Output of a DFT surrogate for possibly hypothetical materials (not calculations):

With ML-r2SCAN+rVV10, we obtain for non-crystalline 54BaO-46SiO₂ (mol%) (remark: a learned potential made the glass) a mass density of 4.40 g/cc.
Calculations on Rh₄Sn₃P (space group R3c) with ML-r2SCAN yield a resistivity ρ at 300 K of 36.8 μΩ·cm.
Calculations on CaGeSO₆ (space group Cmce) with ML-r2SCAN yield an orientation-averaged linear expansion coefficient α(300 K) of 8.2 ×10⁻⁶ K⁻¹.
With ML-r2SCAN, we obtain for KV₅S₈ (space group Cm) (at 300 kelvin) a lattice thermal conductivity without isotope scattering of 3.7 W/(m·K).
Calculations on ZnIn₈Ag₄Mo₂ (space group Im-3m) with ML-r2SCAN, from the Fermi surface yield an average plasma frequency ω_p of 3.46 eV.
Calculations on InMnZrS₃ (space group Cmcm) with ML-r2SCAN+rVV10 yield an estimated band gap of 0.00 eV.
Calculations on Fm-3m SrS(100) on R-3m RbLaSe2(10-14) with ML-r2SCAN+rVV10 (remark: this method failed a lab check) yield an interface separation energy of 0.63 J m⁻².
With ML-r2SCAN, we obtain for the (110) surface plane of Rb₄TiO₄ (space group I-4) a surface energy per unit area of 0.29 J m⁻².
Calculations on amorphous Si60Zr21Sc19 oxide with ML-r2SCAN+rVV10 (remark: a learned potential made the glass) yield an energy of formation from the elements of -3.23 eV per atom.
Calculations on orthorhombic RuB₂ (110) on top of cubic AgSbF₆ (100) with ML-r2SCAN+rVV10 with HSE06 band edges (remark: this method failed a lab check) yield an electron Schottky barrier of 0.75 eV.
With ML-r2SCAN, we obtain for a neutral C vacancy in Zr12Zn3PtC4 (space group Pnma) (C-rich) a formation enthalpy of 2.59 eV.
With ML-r2SCAN, we obtain for Ti₂Mn₂Ga₈Ru (space group Cm) a formation energy from the elements of -0.30 eV per atom.
Calculations on HfVO₄F (space group C2/m) with ML-HSE06 yield an estimated band gap of 4.45 eV.
Calculations on a selenium atom occupying an arsenic lattice site (SeAs) in BaZnAsF (space group P4/nmm) with ML-HSE06 (remark: further charges may be stable) yield a transition level ε(+/0) measured from the VBM of 1.09 eV.
Calculations on Rh(001) on Ca-ended CaZrO3(010) (orthorhombic perovskite structure) with ML-r2SCAN+rVV10 with HSE06 band edges yield an electron Schottky barrier of 2.33 eV.
With ML-r2SCAN+rVV10 with HSE06 band edges, we obtain for I on Se's site in Sn4Se9 (space group Pca21) (remark: further charges may be stable) a transition level ε(+/0) measured from the VBM of 1.11 eV.